{"formula": "MgAs2O5", "sg": "P-1", "xc": "ML-r²SCAN", "shear modulus [GPa]": 34.9}
{"formula": "Pnma LaRhO3(110)/R-3m MgAl2Se4(0001) heterojunction", "xc": "ML-r²SCAN+rVV10 with HSE06 band edges", "valence offset (film less substrate) [eV]": 0.55}